A fitted model's guesses for materials that may not exist

Task: estimate the ML-r2SCAN+rVV10 result for rhombohedral In2Bi2Te2S (R-3m, no. 166).
Answer: plasma frequency ωp 1.00 eV

Q: What does ML-r2SCAN+rVV10 give for trigonal Cs3Br2Cl (P-3m1, no. 164)?
A: The hole effective mass is 5.2 mₑ.

Q: What does ML-r²SCAN give for Zr8CoCu2 (C2/m)?
A: The plasma frequency ωp is 2.22 eV.

Q: What does ML-r²SCAN give for cubic LaCu3Rh4O12 (Im-3, no. 204)?
A: The bulk modulus is 232 GPa.

Q: What does ML-r2SCAN+U give for orthorhombic La8HfFe2Sn2Bi2O24 (Amm2, no. 38) (300 K)?
A: The isotope-pure lattice thermal conductivity (LTC) is 2.44 W/mK.

Q: What does ML-r2SCAN+rVV10 give for a-Al0.76Si0.24O1.26N0.24 (remark: a learned potential made the glass)?
A: The material density is 3.01 g/cm³.

Q: What does ML-HSE give for Zr vacancy in SnZrO4 (Cmmm) (remark: further charges may be stable)?
A: The (0/-1) thermodynamic transition level above the valence band edge is 1.53 eV.

Q: What does ML-r2SCAN+rVV10 give for the (102) surface of Ca5Sb2P (Pnma)?
A: The E_vac − E_VBM is 2.77 eV.

Q: What does ML-r2SCAN+rVV10 give for orthorhombic BaHo2S4 (Pnma, no. 62)?
A: The bulk modulus is 69 GPa.

Task: estimate the ML-r2SCAN+rVV10 result for monoclinic Al2Ge2O7(100)/cubic CaSe(100) (remark: this method failed a lab check).
Answer: W_sep 0.79 J m-2

Q: What does ML-r2SCAN+rVV10 give for a dilute Si solute in Rh (R-3m)?
A: The solution energy E_sol (elemental solute reference) is -1.60 eV.

Task: estimate the ML-r²SCAN result for Ag2Zn4InAl3 (P-4m2).
Answer: bulk modulus 85 GPa